Predictions of a model fitted to DFT for materials that may not exist (not calculations).

formula  symmetry  functional  bulk modulus [GPa]
Fe1 Zn11 Zr1  C2/m  ML-r²SCAN  107